Surrogate-model predictions

compound & theory & remark & work of separation (WoS) [J/m2] \\
\hline
I4/mcm CoSn2(110) on Fm-3m MgSe(100) & ML-r2SCAN+rVV10 & this method failed a lab check: work of separation & 0.41 \\
I-4 ZnGa2Se4(001) on I-42d CaGeN2(001) & ML-r2SCAN+rVV10 & - & 1.66 \\
orthorhombic Ir2Si(010)/C49 ZrSi2(010) & ML-r2SCAN+rVV10 & - & 4.87 \\
orthorhombic PtGe2(110)/orthorhombic GdAlO3(001) & ML-r2SCAN+rVV10 & this method failed a lab check: work of separation & 0.77 \\
cubic AlP(110)/tetragonal ZnF2(101) & ML-r2SCAN+rVV10 & - & 1.52 \\
cubic HoTl(100)/tetragonal Cu2CdGeSe4(001) & ML-r2SCAN+rVV10 & this method failed a lab check: work of separation & 2.89 \\
Pm-3m LaZn(110) on P-6m2 MoP(10-10) & ML-r2SCAN+rVV10 & - & 2.94 \\
orthorhombic GaO2H(100)/B1 CdO(100) & ML-r2SCAN+rVV10 & - & 0.65 \\
orthorhombic LaYO3(100)/rhombohedral ScBO3(10-11) & ML-r2SCAN+rVV10 & - & 1.23 \\
α-Ta(100)/hexagonal NiAs(10-10) & ML-r2SCAN+rVV10 & - & 3.85 \\
cubic Cu3NbS4(100)/tetragonal Ga2AsP(001) [zincblende (100)] & ML-r2SCAN+rVV10 & - & 1.08 \\
cubic MgPd(110)/cubic Laves phase LuIr2(100) & ML-r2SCAN+rVV10 & - & 3.13 \\
TaN(10-10) (P-62m)/rhombohedral RbErS2(0001) & ML-r2SCAN+rVV10 & this method failed a lab check: work of separation & 0.44 \\
ε-Cu15Si4(110)/orthorhombic HfTe5(021) & ML-r2SCAN+rVV10 & - & 1.34 \\
trigonal CaMg2Sb2(10-11)/tetragonal MgH2(110) & ML-r2SCAN+rVV10 & - & 0.52 \\
hexagonal Re(0001)/body-centered cubic Mo(110) & ML-r2SCAN+rVV10 & - & 5.62 \\